1. a-Si-Sr-Al-O-N (cation ratio Si:Sr:Al = 75:15:10, N/(N+O) = 0.14): ML-DFT (r2SCAN) (remark: a learned potential made the glass) static dielectric constant 6.40
2. Na2NpTaO6 [P21/m]: ML-DFT (r2SCAN) mean electron effective mass 3.0 m_e
3. GeNO4 [P-1]: ML-r2SCAN+rVV10 predicted band gap 2.96 eV
4. a-LuZrTaOx (Lu:Zr:Ta = 48:38:14): ML-r2SCAN with HSE06's shift (remark: a learned potential made the glass; this method failed a lab check) predicted Tauc gap 5.07 eV
5. Cu2ThO4 [I41/a]: ML-hybrid DFT (HSE06) electronic permittivity 5.00
6. Bi2NdTe2SI3 [P3m1]: ML-hybrid DFT (HSE06) (remark: 4f levels left out) predicted band gap 1.71 eV
7. amorphous gallium aluminum oxide (Al/(Ga+Al) = 0.37): ML-DFT (r2SCAN) (remark: a learned potential made the glass) predicted gap with tail states 3.38 eV
8. rock-salt HoS(100)/monoclinic ScTaO4(010) junction: ML-r2SCAN+rVV10 (remark: this method failed a lab check) work of separation 1.21 J/m²